Predictions of a model fitted to DFT for materials that may not exist (not calculations):

Compound	Functional	Remark	E_form [eV atom⁻¹]
non-crystalline SiMgTaOx (Si:Mg:Ta = 36:34:30)	ML-r²SCAN	a learned potential made the glass	-2.95
non-crystalline Ge–Si–Sb–S (26 at.% Ge, 13 at.% Si, 19 at.% Sb and 42 at.% S)	ML-r2SCAN+D3	a learned potential made the glass	-0.25
non-crystalline Ga–Ge–Se (28 at.% Ga, 57 at.% Ge and 15 at.% Se)	ML-r2SCAN+D3	a learned potential made the glass	-0.23
amorphous As37Sb18Se29Te16	ML-r2SCAN+D3	a learned potential made the glass	0.01